Throughout this document, values are a machine-learned model's estimates of what the named functional would produce, not calculations or measurements. Some random noise has been added.

Estimated relaxed work of separation for Ag(111) on Ru-terminated caesium chloride-structured RuSi(111) with 6.8 atoms/nm² of Cl where the two meet (remark: this method has passed no lab check, and failed one on pairs that react) (ML-r2SCAN+rVV10): 0.7 J/m².
Density functional theory with ML-r2SCAN puts the interfacial work of separation (both surfaces relaxed, impurity retained by the one that binds it more strongly) for the RuAl(110)/WC-terminated ζ-Fe2N-structured W2C(110) interface after the addition of 11.3 atoms/nm² of N (remark: not checked against measurements) at 2.03 J/m².
For the Tl(0001)/O-terminated delafossite-structured PtCoO2(0001) junction incorporating O at an areal density of 5.6 nm^-2 (remark: not checked against measurements), ML-r2SCAN gives the relaxed interfacial work of separation as about 1.23 J/m².
The table lists the ML-r2SCAN film-substrate work of separation (including relaxation, with the impurity remaining on the surface where it is more stable) for TiN(001) on TiSi2(001) (C49 type) with Ti impurities at 1.2e15 cm⁻² trapped beneath the film (remark: not checked against measurements) as 3.1 J/m².
ML-r2SCAN predicts the interfacial work of separation (both surfaces relaxed, impurity retained by the one that binds it more strongly) for NiAl(110) on Co2Si-structured Ni2Si(210) with 8.1e14 Cl atoms per square centimetre trapped beneath the film (remark: not checked against measurements) to be 0.3 J/m².
The ML-r2SCAN functional places the work of separation for the Cu(111)/In2O3(0001) (corundum type) boundary decorated with 5.1 atoms of Cr per square nanometre (remark: not checked against measurements) at about 1.8 J/m².
For an interface holding 1.1e15 P atoms per square centimetre between Cu(111) and MnP-structured NiSi(011) (remark: this method has passed no lab check, and failed one on pairs that react), ML-r2SCAN+rVV10 gives the film-substrate work of separation (including relaxation, with the impurity remaining on the surface where it is more stable) as about 1.7 J/m².
In this work, the relaxed work of adhesion for a layer of Pb(001) on a substrate of TaN-terminated TaN(11-21) (ε-TaN type) with 8.6 Al atoms per square nanometre sandwiched between them (remark: this method has passed no lab check, and failed one on pairs that react) at the ML-r2SCAN+rVV10 level is 1.4 J/m².
Entry for a layer of W(110) on a substrate of CuAl2-structured Ta2B(101) with an amount of H equivalent to 0.75 ML sandwiched between them (remark: this method has passed no lab check, and failed one on pairs that react): ML-r2SCAN+rVV10 interfacial work of separation = 3.7 J/m².
Using ML-r2SCAN, we find that the relaxed film-substrate work of separation for olivine-structured BeAl2O4(100) covered first with 11.4 atoms/nm² of S and then with NiAl(110) (remark: not checked against measurements) is 0.45 J/m².
Based on ML-r2SCAN+rVV10, the relaxed work of separation (cost per unit area of detaching the film, with the impurity on the more favourable face) for the interface between Au(111) and Mo-terminated A15-structured Mo3Si(001) containing an amount of N equivalent to 0.40 ML (remark: this method has passed no lab check, and failed one on pairs that react) is estimated at 1.50 J/m².
The ML-r2SCAN data give the relaxed work of adhesion for Sn(100) on MnP-structured PtSi(111) with 5.3 S atoms per square nanometre trapped beneath the film (remark: not checked against measurements) as 0.82 J/m².
With exchange and correlation described by ML-r2SCAN, the work of separation for a film of CuAu(101) on rock salt-structured LiF(001) with 7.6e14 Cr atoms per square centimetre at the interface (remark: not checked against measurements) is 0.8 J/m².
Checked the ML-r2SCAN relaxed work of separation (impurity left on the energetically preferred surface) for an interface holding C at an areal density of 11.1 nm^-2 between Mg(0001) and Ti-terminated 211 MAX-structured Ti2AlN(0001) (remark: not checked against measurements) and got 3.1 J/m².
Within ML-r2SCAN+rVV10, the relaxed work of separation for the Al(111)/CrB-structured VB(101) interface with N at 5.2 atoms per nm² (remark: this method has passed no lab check, and failed one on pairs that react) comes to 2.5 J/m².
